However they are worded, all statements below give machine-learned estimates of the named method's results, not calculations or measurements. Some random noise has been added.

[ML-r2SCAN] The best-site segregation energy (interface minus semiconductor interior) for an extra Ru atom between lattice sites sitting between the ScNi2Ga film and the Si(110) surface (remark: an idealized interface) is -3.08 eV.
According to ML-r2SCAN, the interfacial segregation energy for the Mg/Si(001) interface with a single C interstitial (remark: an idealized interface) equals -2.22 eV.
When Te on a host lattice site at the plane of contact between amorphous Sc2O3 and Si3Ge(001) (remark: an idealized interface; a learned potential made the glass) is treated with ML-r2SCAN, the segregation energy is about -1.07 eV.
Property: segregation energy (minimum dopant energy over interface sites minus its energy within the semiconductor); system: P on the Si sublattice sitting between the Pd2Ga film and the Si(110) surface (remark: an idealized interface); ML-r2SCAN value: -0.81 eV.
According to ML-r2SCAN, the segregation energy per atom (most stable interface position minus a position inside the semiconductor) for Mn at an interstitial site at the interface of Si(001) with an overlayer of EuSi2 (remark: an idealized interface) equals -2.60 eV.
When the O_i defect located at the SiGe3(001)/amorphous ZrO1.71N0.19 boundary (remark: an idealized interface; a learned potential made the glass) is treated with ML-r2SCAN, the bulk-to-interface transfer energy (dopant energy at the best interface site minus that in the semiconductor) is -0.99 eV.
Entry for the Zn-on-Si substitution where Al meets SiGe(001) (remark: an idealized interface): ML-r2SCAN best-site segregation energy (interface minus semiconductor interior) = about -0.5 eV.
ML-r2SCAN segregation energy (final minus initial energy as the dopant leaves the semiconductor interior for the best interface site) for the YC2/Si(110) heterointerface hosting a single Ta interstitial (remark: an idealized interface): -2.6 eV.
Turning to interstitial W at the plane of contact between Ru (hcp) and Si(110) (remark: an idealized interface), the ML-r2SCAN dopant segregation energy (positive if the dopant prefers the semiconductor interior to every interface site) amounts to -3.08 eV.
The ML-r2SCAN functional places the solute segregation energy (energy with the dopant at its preferred interface site less that with it in the semiconductor) for one Ti atom in an interstitial position in the interfacial region of Rh2Si (Co2Si type)/Si(111) (remark: an idealized interface) at -2.66 eV.
Checked the ML-r2SCAN best-site segregation energy for Bi substituting for Si at the plane of contact between AuAl2 and Si(001) (remark: an idealized interface) and got -1.6 eV.
Applied to B on the Si sublattice located at the SiGe(110)/Nb3Ge (A15) boundary (remark: an idealized interface), ML-r2SCAN gives the segregation energy (energy change on moving the dopant from inside the semiconductor to its most stable interface site) as about -0.49 eV.
The value we adopt for the ML-r2SCAN minimum segregation energy (interface minus semiconductor interior, at the most favourable site) of the YSb/Ge(001) interface with Al at a site normally held by Ge (remark: an idealized interface) is -0.5 eV.
Result for one Se atom in place of a host Si atom at the interface of Hf2Cu (relaxed from COD 1524980) on Si(110) (remark: an idealized interface), ML-r2SCAN level, bulk-to-interface transfer energy (dopant energy at the best interface site minus that in the semiconductor): -2.28 eV.
